1. SrPtRh (space group No. 63), (001) surface: ML-r2SCAN WF 3.12 eV